crystal, method, remark, result
"junction between Mg0.125Cd0.875Se and Al0.9375Ga0.0625As0.0625Sb0.9375, strained to Al0.8125Ga0.1875Sb (001)", ML-HSE06 with spin–orbit coupling, this method failed a lab check, hole barrier from Cd0.875Mg0.125Se into Al0.9375Ga0.0625As0.0625Sb0.9375 -1.21 eV
"junction between Al0.5625Ga0.4375As0.375Sb0.625 and In0.25Al0.6875Ga0.0625P0.3125Sb0.6875, strained to GaSb (001)", ML-HSE06 with spin–orbit coupling, this method failed a lab check, hole barrier from Al0.5625Ga0.4375As0.375Sb0.625 into In0.25Al0.6875Ga0.0625P0.3125Sb0.6875 0.13 eV
"junction between Ga0.4375Al0.5625Sb and Al0.5Ga0.5As0.125Sb0.875, strained to GaSb (001)", ML-HSE06 with spin–orbit coupling, this method failed a lab check, hole barrier from Al0.5625Ga0.4375Sb into Al0.5Ga0.5As0.125Sb0.875 0.03 eV
"junction between In0.75Ga0.25As0.875Sb0.125 and Al0.8125In0.1875Sb, strained to GaAs0.0625Sb0.9375 (001)", ML-HSE06 with spin–orbit coupling, this method failed a lab check, hole barrier from In0.75Ga0.25As0.875Sb0.125 into In0.1875Al0.8125Sb -0.22 eV
"junction between Ga0.125In0.875As and Ga0.5In0.5As, strained to In0.4375Al0.5625As (001)", ML-HSE06 with spin–orbit coupling, this method failed a lab check, hole barrier from In0.875Ga0.125As into In0.5Ga0.5As 0.13 eV
"junction between In0.875Al0.125As0.4375Sb0.5625 and In0.3125Al0.125Ga0.5625As0.5Sb0.5, strained to GaSb (001)", ML-HSE06 with spin–orbit coupling, this method failed a lab check, hole barrier from In0.875Al0.125As0.4375Sb0.5625 into In0.3125Al0.125Ga0.5625As0.5Sb0.5 0.12 eV
"junction between InP and Al0.125Ga0.875As0.625Sb0.375, strained to InP (001)", ML-HSE06 with spin–orbit coupling, this method failed a lab check, hole barrier from InP into Al0.125Ga0.875As0.625Sb0.375 -0.74 eV
"junction between Ge0.78125Si0.21875 and Ge0.0625Si0.9375, strained to Si0.6875Ge0.3125 (001)", ML-HSE06 with spin–orbit coupling, this method failed a lab check, hole barrier from Si0.21875Ge0.78125 into Si0.9375Ge0.0625 0.63 eV
"junction between Ga0.9375Al0.0625N and Al0.875In0.125N, strained to GaN (10−10)", ML-HSE06 with spin–orbit coupling, this method failed a lab check, hole barrier from Al0.0625Ga0.9375N into In0.125Al0.875N 0.37 eV
"junction between Ge and Mg0.25Zn0.75Se, strained to InP (001)", ML-HSE06 with spin–orbit coupling, this method failed a lab check, hole barrier from Ge into Zn0.75Mg0.25Se 1.66 eV
"junction between In0.375Ga0.625As0.4375Sb0.5625 and InAs, strained to Zn0.125Cd0.875Se (001)", ML-HSE06 with spin–orbit coupling, this method failed a lab check, hole barrier from In0.375Ga0.625As0.4375Sb0.5625 into InAs 0.43 eV
In0.375Ga0.625As0.375P0.625/ZnS0.4375Se0.1875Te0.375 on InP(001), ML-HSE06 with spin–orbit coupling, this method failed a lab check, hole barrier from In0.375Ga0.625As0.375P0.625 into ZnS0.4375Se0.1875Te0.375 0.29 eV
"junction between Ge0.53125Si0.46875 and Ge0.125Si0.875, strained to MgS0.6875Se0.3125 (110)", ML-HSE06 with spin–orbit coupling, this method failed a lab check, hole barrier from Si0.46875Ge0.53125 into Si0.875Ge0.125 0.25 eV
"junction between Ga0.875Al0.125P and AlP0.75As0.25, strained to GaAs (001)", ML-HSE06 with spin–orbit coupling, this method failed a lab check, hole barrier from Al0.125Ga0.875P into AlAs0.25P0.75 0.45 eV
"junction between Ge0.15625Si0.84375 and Ge0.96875Si0.03125, strained to Si (001)", ML-HSE06 with spin–orbit coupling, this method failed a lab check, hole barrier from Si0.84375Ge0.15625 into Si0.03125Ge0.96875 -0.85 eV
In0.5625Al0.3125Ga0.125As/InAs0.1875P0.8125 on InP(001), ML-HSE06 with spin–orbit coupling, this method failed a lab check, hole barrier from In0.5625Al0.3125Ga0.125As into InAs0.1875P0.8125 0.17 eV
"junction between AlSb0.125As0.875 and Zn0.5Mg0.5Se0.5Te0.5, strained to InP (001)", ML-HSE06 with spin–orbit coupling, this method failed a lab check, hole barrier from AlAs0.875Sb0.125 into Zn0.5Mg0.5Se0.5Te0.5 0.52 eV
Ge/Ge on Si0.5Ge0.5(001), ML-HSE06 with spin–orbit coupling, this method failed a lab check, hole barrier from the first layer into the second layer 0.00 eV
"junction between Hg0.625Mg0.375Se0.125Te0.875 and Cd0.9375Zn0.0625Te, strained to CdTe (110)", ML-HSE06 with spin–orbit coupling, this method failed a lab check, hole barrier from Hg0.625Mg0.375Se0.125Te0.875 into Zn0.0625Cd0.9375Te 0.06 eV
"junction between Ga0.25Al0.75As and In0.5625Al0.4375As0.375P0.625, strained to In0.4375Al0.5625P (001)", ML-HSE06 with spin–orbit coupling, this method failed a lab check, hole barrier from Al0.75Ga0.25As into In0.5625Al0.4375As0.375P0.625 0.00 eV
"junction between GaSb and In0.625Al0.25Ga0.125P, strained to GaAs (001)", ML-HSE06 with spin–orbit coupling, this method failed a lab check, hole barrier from GaSb into In0.625Al0.25Ga0.125P 1.66 eV
Hg0.0625Zn0.9375S0.8125Te0.1875/Si0.875Ge0.125 on GaAs(110), ML-HSE06 with spin–orbit coupling, this method failed a lab check, hole barrier from Hg0.0625Zn0.9375S0.8125Te0.1875 into Si0.875Ge0.125 -0.85 eV
"junction between AlP0.1875As0.8125 and Hg0.1875Mg0.8125S0.75Te0.25, strained to GaAs (001)", ML-HSE06 with spin–orbit coupling, this method failed a lab check, hole barrier from AlAs0.8125P0.1875 into Hg0.1875Mg0.8125S0.75Te0.25 0.44 eV
"junction between Al0.3125In0.6875As and AlP, strained to InAs (110)", ML-HSE06 with spin–orbit coupling, this method failed a lab check, hole barrier from In0.6875Al0.3125As into AlP 0.33 eV